ML-r2SCAN+U predicts that Ca₂₇Mn₄SnO₃₂ (Cmmm) has a formation energy from the elements of -3.0 eV per atom.